Properties predicted by machine learning for real and hypothetical materials

Na2Ba3H8 in R-3m by ML-DD-RSH-CAM with spin-orbit coupling => predicted Eg 4.32 eV
tetragonal Al2Cr5Ni3 in I-4m2, #119 by ML-hybrid DFT (HSE06) => predicted Eg 0.00 eV
triclinic C15H16PaN3O in P-1, #2 by ML-hybrid DFT (HSE06) => predicted Eg 3.25 eV
monoclinic YTiAgPt2O8 in Pm, #6 by ML-DD-RSH-CAM with spin-orbit coupling => predicted Eg 2.76 eV
tetragonal SrNa2F8 in I422, #97 by ML-GW (G0W0 from r2SCAN) => predicted Eg 6.44 eV
triclinic Nd2Zn(MoO4)2(TeO3)2 in P-1, #2 by ML-hybrid DFT (HSE06) (remark: 4f levels left out) => predicted Eg 4.42 eV
Ag2GeSeS2 in Cmc21 by ML-HSE06+D3 => predicted Eg 1.54 eV
Ca4MgCd3F14 in C2/m by ML-hybrid DFT (HSE06) => predicted Eg 2.79 eV
AgCdZnTe3 in C2/m by ML-hybrid DFT (HSE06) => predicted Eg 0.00 eV
triclinic CaMn(MoO4)2 in P1, #1 by ML-hybrid DFT (HSE06) => predicted Eg 3.49 eV
monoclinic Ba3SbAs in P2_1/c, #14 by ML-hybrid DFT (HSE06) => predicted Eg 1.20 eV
hexagonal Zr6SiGeBiS3 in P6_3/mmc, #194 by ML-hybrid DFT (HSE06) => predicted Eg 0.00 eV
trigonal CaAg2Se2 in P-3m1, #164 by ML-hybrid DFT (HSE06) => predicted Eg 1.49 eV
In3As2 in P-3m1 by ML-hybrid DFT (HSE06) => predicted Eg 0.00 eV
monoclinic PtCu4Si in C2/m, #12 by ML-hybrid DFT (HSE06) => predicted Eg 0.00 eV
La2USe5 in Pnma by ML-hybrid DFT (HSE06) => predicted Eg 1.45 eV
trigonal Mg2NiMoO6 in P3m1, #156 by ML-hybrid DFT (HSE06) => predicted Eg 2.97 eV
monoclinic ordered Sc0.125In0.875N in Cm, #8 by ML-evGW0 => predicted Eg 1.32 eV
C34H26O4 in R-3 by ML-hybrid DFT (HSE06) => predicted Eg 3.08 eV
orthorhombic Sr2HgAs2 in Cmc2_1, #36 by ML-hybrid DFT (HSE06) => predicted Eg 0.67 eV
Zr3AsTe2 in C2/m by ML-hybrid DFT (HSE06) => predicted Eg 0.00 eV
monoclinic La24MgNi7O48 in Cm, #8 by ML-hybrid DFT (HSE06) => predicted Eg 1.72 eV
monoclinic Pd2GeSe4 in Cm, #8 by ML-hybrid DFT (HSE06) => predicted Eg 0.49 eV
orthorhombic Hf3Au4Si4 in Immm, #71 by ML-hybrid DFT (HSE06) => predicted Eg 0.00 eV